| Crystal | Space group | Theory | Log moment slope with log volume |
|---|---|---|---|
| Fe2CoInAs | P4/mmm | ML-DFT (r2SCAN) | 0.96 |
| TiZrFeRu | P4mm | ML-DFT (r2SCAN) | 4.52 |